Approximate values from a learned model for possibly hypothetical materials (not simulated directly):

Calculations on Zn2Ga4Al5 (#2) with ML-DFT (r2SCAN) yield an interband imaginary permittivity ε″ at 1.5 eV of 40.5. Calculations on Zr9Fe2Bi6B18 (#187) with ML-DFT (r2SCAN) yield an interband imaginary permittivity ε″ at 1.5 eV of 23.8.